Estimated by a model fitted to DFT

compound	symmetry	system	method	remark	result
monoclinic hafnium oxide	P21/c, No. 14	copper–manganese complex (Cu_{i}–Mn_{i})	ML-HSE06 hybrid DFT	shallow levels aren't counted	transition level above valence band (+5/+4) 1.49 eV
alpha-alumina	R-3c, No. 167	zirconium–nitrogen complex (Zr_{Al}–N_{i})	ML-HSE06 hybrid DFT	shallow levels aren't counted	transition level above valence band (-1/-2) 7.67 eV